A fitted model's guesses for real and hypothetical materials (not simulated directly):

Al–B–La–O–N glass (23.9 at.% Al, 11.9 at.% B, 8.4 at.% La, 34.6 at.% O and 21.2 at.% N) / ML-r2SCAN with HSE06's shift (remark: a learned potential made the glass; this method failed a lab check) / estimated Tauc bandgap E$_g$ 4.6 eV
amorphous Sn90Al10 oxynitride with 68% N / ML-r2SCAN with HSE06's shift (remark: a learned potential made the glass; this method failed a lab check) / estimated Tauc bandgap E$_g$ 1.6 eV